Compound & Symmetry & Case & Functional & Result \\
\hline
MnSnF4 & I4_1md & one tin and one manganese atom with their lattice sites swapped, charge: 0 & ML-r²SCAN+U & ΔE for site exchange of a nearby atom pair 0.8 eV \\
RbBa2Zr2N4F & I4/mmm & - & ML-r²SCAN & E_f -1.8 eV per atom \\
Zr3OSe5 & Cm & - & ML-r²SCAN+rVV10 & G 24 GPa \\
potassium bismuth sulfide (10-14) [R-3m] on top of titanium cobalt antimonide (100) [F-43m] & - & - & ML-r²SCAN+rVV10 with HSE06 band edges & valence band discontinuity ΔE_v (positive if higher in KBiS2) -1.4 eV \\